Surrogate-model predictions

hafnon (HfSiO4), Cl_O-Mg_Hf pair; surrogate HSE06; binding energy (positive if they attract) (Cl_O(+1) + Mg_Hf(-2) → Cl_O–Mg_Hf(-1)): 1.69 eV